Machine-learning estimates, not calculations

When I4/mcm W2B(211) on Pm-3m BaSnO3(110) is calculated with surrogate r2SCAN+rVV10 (remark: this method failed a lab check: work of separation), the ideal work of separation is 2.8 J/m².